Estimates, from a fitted model

# ML-estimated atomic volume Ω [Å³/atom]; ML-estimated polycrystalline bulk modulus [GPa]; ML-estimated highest phonon frequency [meV]; ML-estimated modulus of elasticity [gigapascals]
K4Te5Si2 = 36.5 15.9 54.2 21.6
V5Mo6 intermetallic = 14.65 221 36.9 215
SrIn6Pd intermetallic = 24.5 55 21.5 59
Zr3Cu intermetallic = 20.1 101 27.9 114
Pr3RuHg3 = 25.3 65 20.3 61
Rb2TeSO6 = 17.70 22.8 141 31.7
Pd2FeI = 18.68 73 26.6 57
KW3O9 = 13.64 117 127 154
SrNaCO3F = 14.34 55 185 63
Pr2Ga3Rh2 intermetallic = 19.90 95 28.2 82
lanthanum gallium indium selenide La2GaInSe6 = 26.2 57 31.2 64
Tm3Al2Pd6 = 17.74 125 37.1 128
KV3Co2Fe2O12 = 12.50 102 108 113
NdInZn2 intermetallic = 21.4 67 21.2 96
rubidium beryllium bromide RbBeBr3 = 31.2 12.6 63.1 15.0
Li3MgHP2O8 = 9.72 70 218 113
Cs4Br2O = 41.1 13.8 29.4 15.9
SrTm6Si7O24 = 12.68 143 132 167
NaK3Nb2O9 = 16.09 43.1 111 54
ScH2C4I4F6 (space group P-421c) = 20.9 9.4 298 11.9
In2BiTe2AuSe3 (space group Pmmn) = 28.1 37.1 24.7 39.8
Ba7Mn3Sb2S6O19 = 16.82 67 111 74
P2H15C6Cl3O (space group P-3, no. 147) = 11.70 8.8 391 11.3
S2P3Pb2BrO15 = 13.72 47.5 169 62
Al6V2H14Se2N4O7 (space group P2/c, no. 13) = 11.49 40.7 356 56
barium bismuth sulfide BaBi2S6 (space group Cmce, no. 64) = 26.7 36.0 47.1 42.4
Y8SiAg4 = 25.9 61 27.9 70
strontium mercury vanadium oxide SrHgV2O7 = 14.44 59 119 68
Ba2NiO2F = 17.73 79 64.3 94
RbAg3WO5 = 16.23 56 104 41.5
europium hafnium fluoride EuHfF7 = 15.30 45.0 81.2 72
SiIn4H10N4 = 13.05 23.9 321 31.3